Machine-learning estimates for possibly hypothetical materials

crystal	symmetry	case	theory	result
rubidium vanadium oxide (Rb3V5O14)	P31m	300 K	ML-r2SCAN	isotopically pure lattice thermal conductivity 1.0 W/m·K
Sb1 Se3 Y1	P2_1/m	300 K	ML-r²SCAN+rVV10	isotopically pure lattice thermal conductivity 3.2 W/m·K
potassium samarium selenide (KSmSe2)	R-3m	300 K	ML-r²SCAN+rVV10	isotopically pure lattice thermal conductivity 4 W/m·K
MnInTaO6	P42nm	at 300 K	ML-r²SCAN+U	isotopically pure lattice thermal conductivity 11 W/m·K
Cu2LaBSe4	Ima2	at 300 K	ML-r2SCAN	isotopically pure lattice thermal conductivity 1.0 W/m·K
Cu3Ga4Al7O18	C2/m	at 300 K	ML-r2SCAN	isotopically pure lattice thermal conductivity 14 W/m·K
As1 Ga2 Sb1 Se2	Pbam	300 K	ML-r2SCAN	isotopically pure lattice thermal conductivity 6 W/m·K
MnPO4·F2O	C2/c	at 300 K	ML-r²SCAN+U	isotopically pure lattice thermal conductivity 4 W/m·K
Cu1 In2 P1 S2	I-4m2	300 K	ML-r2SCAN	isotopically pure lattice thermal conductivity 9 W/m·K
RbKSnS3	P-1	at 300 K	ML-r²SCAN+rVV10	isotopically pure lattice thermal conductivity 0.6 W/m·K
Ca3Ge2As4	P21/c	-	ML-r2SCAN	κL (avg., isotopically pure, 300 K, r2SCAN-BTE) 4 W/m·K
Cs5Li3Re10Ag2O40	C2/m	at 300 K	ML-r2SCAN	isotopically pure lattice thermal conductivity 0.4 W/m·K